Surrogate-model predictions

According to ML-estimated r2SCAN+rVV10, a nickel(100) [Fm-3m]/silicon disulfide (100) [Ibam] junction (remark: this method failed a lab check: work of separation) has a work of separation of 1.81 J/m². At the ML-estimated r2SCAN+rVV10 level, a TaNi₃(010) [Pmmn]/dimolybdenum nitride (101) [I4₁/amd] junction shows a work of separation of 5.62 J/m². According to ML-estimated r2SCAN+rVV10, B-ended tantalum diboride (0001) covered by calcium(001) (remark: this method has passed no lab check, and failed one on pairs that react) has a work of separation of 2.93 J/m². At the ML-estimated r2SCAN+rVV10 level, a zinc sulfide (110) [F-43m]/sodium magnesium fluoride (010) [Pnma] junction shows a work of separation of 0.59 J/m². According to ML-estimated r2SCAN+rVV10, a silver subfluoride (10-10) [P-3m1]/NbRu(110) [P4/mmm] junction has a work of separation of 2.86 J/m². At the ML-estimated r2SCAN+rVV10 level, I41/amd Sn(100) on Pmmn RuB2(110) shows a work of separation of 1.72 J/m². At the ML-estimated r2SCAN+rVV10 level, a LaPd₃(100) [Pm-3m]/lead selenide (100) [Fm-3m] junction (remark: this method failed a lab check: work of separation) shows a work of separation of 1.71 J/m². At the ML-estimated r2SCAN+rVV10 level, Fm-3m Ag(110) on Fd-3m Lu2Ti2O7(110) (remark: this method failed a lab check: work of separation) shows a work of separation of 0.69 J/m². At the ML-estimated r2SCAN+rVV10 level, Fm-3m Cu(100) on Pmn21 Ag3PSe4(010) (remark: this method failed a lab check: work of separation) shows a work of separation of 1.44 J/m². At the ML-estimated r2SCAN+rVV10 level, a Pt₂Ge(11-21) [P-62m]/HoNiSb(110) [F-43m] junction (remark: this method failed a lab check: work of separation) shows a work of separation of 2.45 J/m². At the ML-estimated r2SCAN+rVV10 level, a cesium auride (110) [Pm-3m]/lanthanum oxytelluride (103) [I4/mmm] junction shows a work of separation of 0.56 J/m². According to ML-estimated r2SCAN+rVV10, a ZrMo₂(110) [Fd-3m]/ErMg(110) [Pm-3m] junction has a work of separation of 3.38 J/m². According to ML-estimated r2SCAN+rVV10, a NbIr(100) [P4/mmm]/pentavanadium trisilicide (110) [I4/mcm] junction has a work of separation of 5.29 J/m². At the ML-estimated r2SCAN+rVV10 level, a Pt₃Si(10-1) [C2/m]/iridium(110) [Fm-3m] junction shows a work of separation of 4.5 J/m². At the ML-estimated r2SCAN+rVV10 level, a strontium carbonate (100) [Pnma]/Sr₂Sn(001) [Pnma] junction shows a work of separation of 1.12 J/m². At the ML-estimated r2SCAN+rVV10 level, a scandium monotelluride (10-10) [P6₃/mmc]/iron(110) [Im-3m] junction shows a work of separation of 1.51 J/m². According to ML-estimated r2SCAN+rVV10, a Ba₂ZrO₄(001) [I4/mmm]/thallium chloride (110) [Pm-3m] junction has a work of separation of 0.53 J/m². At the ML-estimated r2SCAN+rVV10 level, an aluminum diboride (0001) [P6/mmm]/magnesium(0001) [P6₃/mmc] junction shows a work of separation of 2.44 J/m². At the ML-estimated r2SCAN+rVV10 level, C-ended Ti₃AlC(111) covered by molybdenum(110) (remark: this method has passed no lab check, and failed one on pairs that react) shows a work of separation of 5.39 J/m². According to ML-estimated r2SCAN+rVV10, Pnma PdSi(011) on Fm-3m K2S(110) (remark: this method failed a lab check: work of separation) has a work of separation of 1.03 J/m². At the ML-estimated r2SCAN+rVV10 level, a Ti₂GaC(0001) [P6₃/mmc]/dititanium carbide (111) [Fd-3m] junction shows a work of separation of 5.4 J/m². According to ML-estimated r2SCAN+rVV10, V-ended vanadium diboride (0001) covered by titanium nitride (001) (remark: this method has passed no lab check, and failed one on pairs that react) has a work of separation of 3.18 J/m². According to ML-estimated r2SCAN+rVV10, a palladium silicide (10-10) [P-62m]/molybdenum ditelluride (001) [P2₁/m] junction has a work of separation of 1.36 J/m². At the ML-estimated r2SCAN+rVV10 level, Pca21 HfO2(210) on Pbcn MgNb2O6(100) shows a work of separation of 2.23 J/m².